Estimates, from a fitted model

For each compound: ML-estimated band gap [eV]; ML-estimated bulk modulus B [GPa]; ML-estimated thermal conductivity [W/(m K)]; ML-estimated Debye temperature [K]
Ba3GdNb3O12 = 4.02 117 1.10 394
Sn0.09Pb0.91Se0.9S0.1 = 0.17 51 1.00 174
C2/m Sc1.8Dy0.2Ge2O7 = 5.49 159 5.0 540
Rh0.25Cr0.75VO4 = 2.02 96 5.3 508
RbSbS0.6O2.4 = 3.05 23.7 1.32 207
Mg0.02Ni0.98F2 = 6.16 117 9.3 468
SiSrS3 = 4.02 38.5 1.22 290
P-31c GdCoTeO6 = 2.67 147 4.71 433
Ca3Ga2Sb4 = 0.58 43.0 1.68 235
P-62m CaAg0.95Ga0.05As = 0.56 68 1.33 270
BaBiOSe = 1.07 44.7 1.02 185
P6_3mc Pb0.08Cd0.92I2 = 3.07 17.8 0.56 121
Sn0.8Ti0.2O2 = 3.71 201 16.3 581
Sr0.2Ba0.8In2O4 = 3.18 131 2.55 369
InHg4As3.66Br2.34 = 1.55 29.3 0.59 141
PbW0.98Mo0.02O4 = 4.08 65 1.57 222
In0.95Ga0.05As = 0.45 59 11.4 246
F-43m Zn0.06Mg0.94AgAs = 0.62 66 1.26 248
Pb0.69Sn0.31Se = 0.08 51 1.36 179
Rb2TeBr1.52Cl4.48 = 2.31 15.3 0.485 149
V0.42Ti0.58O2 = 1.31 174 3.89 602
NaMg4Sb3 = 0.93 30.8 2.14 227
LiCaAsO4 = 5.54 72 3.45 475
ZnIn2Te2.44Se1.56 = 1.52 34.5 1.80 189